Surrogate-model predictions

Crystal & Symmetry & Case & Theory & Remark & Position of the -2/-3 level above the VBM [eV] \\
\hline
monoclinic HfO2 & P21/c & single Cu interstitial as a nearest neighbour of a single Hf vacancy & ML-predicted HSE06 & shallow levels aren't counted & 3.59 \\